All values below are estimates from a machine-learned model of what the named method would give, not calculations or measurements. Some random noise has been added.

Entry for a defect pair of a selenium atom occupying an oxygen lattice site and a phosphorus atom occupying an oxygen lattice site in bixbyite diindium trioxide: surrogate HSE06 association energy for neutral defects (positive means attraction) = 0.40 eV.
The predicted binding energy (positive if they attract) (between neutral defects) for a nearest-neighbor Pdᵢ–Znᵢ pair in alpha-quartz SiO₂ (#154), using surrogate HSE06, is 1.9 eV.
Property: binding energy (neutral defects, positive if bound); system: Cl on As's site next to interstitial Al in CuAu-I ordered InGaAs2 (P-4m2, an ordered alloy); surrogate HSE06 value: 0.89 eV.
Surrogate HSE06 predicts the binding energy of the complex for neutral defects (positive = bound) for a substitutional Li impurity at the Sr site neighboring a substitutional Bi impurity at the O site (Li_{Sr}–Bi_{O}) in antiferrodistortive strontium titanium oxide to be 4.42 eV.
Within surrogate HSE06, the complex binding energy for neutral defects (positive if bound) for Sn on In's site next to interstitial Au in zinc-blende InP (F-43m) comes to 0.7 eV.
Question: For a close oxygen Frenkel pair in α-tin monoxide, what is the binding energy Eb for neutral pair from neutral constituents (positive = bound) in surrogate HSE06? Answer: 2.4 eV.
